# Predictions of a model fitted to DFT for real and hypothetical materials (not calculations)

compound; symmetry; system; functional; remark; result
barium zinc germanate (BaZnGeO4); Fdd2; Ge vacancy, under the most favorable growth conditions for the defect; ML-r²SCAN+rVV10 with HSE06 band edges; further charges may be stable; formation energy with Fermi level in mid gap 5.0 eV
germanium (Ge); Fd-3m; Sb on a lattice site; an ML model of the study of a defect (r²SCAN, against HSE06's band edges); further charges may be stable; defect's formation energy in mid-gap, under the growth that favours it 0.6 eV